Estimated by a model fitted to DFT

Compound	Method	Remark	Result
I4/mmm VNi3(112) on Pnma MoO3(100)	estimated r2SCAN+rVV10	this method failed a lab check: work of separation	work of separation (WoS) 1.86 J/m²
R-3m La2GeI2(0001) on Imma MgB7(001)	estimated r2SCAN+rVV10	-	work of separation (WoS) 0.36 J/m²
B2 TiRe(100)/cubic SrHg(111) stack	estimated r2SCAN+rVV10	-	work of separation (WoS) 2.42 J/m²
pyrochlore Bi2Ru2O7(111)/rhombohedral BiI3(0001) stack	estimated r2SCAN+rVV10	this method failed a lab check: work of separation	work of separation (WoS) 0.57 J/m²
tetragonal Zr2Si(101)/orthorhombic AlGaN2(010) [wurtzite (10-10)] stack	estimated r2SCAN+rVV10	this method failed a lab check: work of separation	work of separation (WoS) 2.77 J/m²
hexagonal Zr(10-10)/cubic GaSb(100) stack	estimated r2SCAN+rVV10	this method failed a lab check: work of separation	work of separation (WoS) 3.04 J/m²
matlockite-type PbBrF(001)/cubic SiC2N4(100) stack	estimated r2SCAN+rVV10	-	work of separation (WoS) 0.44 J/m²
R-3c Zr3O(0001) on P4/nmm LaOBr(001)	estimated r2SCAN+rVV10	this method failed a lab check: work of separation	work of separation (WoS) 0.68 J/m²
Rh(001) on CaMoO4(001) (scheelite structure)	estimated r2SCAN+rVV10	this method failed a lab check: a work of adhesion's change between two substrates	interfacial cleavage energy 1.18 J/m²
orthorhombic Ru5Si3(100)/orthorhombic YCuS2(100) stack	estimated r2SCAN+rVV10	this method failed a lab check: work of separation	work of separation (WoS) 1.83 J/m²
CsCl-type SmRh(111)/cubic YSe(100) stack	estimated r2SCAN+rVV10	-	work of separation (WoS) 1.87 J/m²
I4/mcm AgAuF4(100) on P4/nmm TmOI(001)	estimated r2SCAN+rVV10	-	work of separation (WoS) 0.25 J/m²
tetragonal TaP(101)/rhombohedral Y2C(0001) stack	estimated r2SCAN+rVV10	-	work of separation (WoS) 3.76 J/m²
tetragonal SrGa4(103)/orthorhombic Hf3AlN(010) stack	estimated r2SCAN+rVV10	-	work of separation (WoS) 2.87 J/m²
hexagonal VP(10-10)/orthorhombic YSi(010) stack	estimated r2SCAN+rVV10	-	work of separation (WoS) 2 J/m²
cubic LaRh2(100)/orthorhombic Y3TaO7(010) stack	estimated r2SCAN+rVV10	this method failed a lab check: work of separation	work of separation (WoS) 2.3 J/m²